Compound & Space group & System & Theory & Remark & Result \\
\hline
W–Cu–Mo–B metallic glass (47 at.% W, 26 at.% Cu, 10 at.% Mo and 17 at.% B) & - & - & ML-r²SCAN & a learned potential made the glass & density ρ 14.4 g/cm3 \\
Na2ZrSi2O7 & P-1 & neutral O vacancy, O-rich & ML-r²SCAN & - & formation energy E_f 5.9 eV \\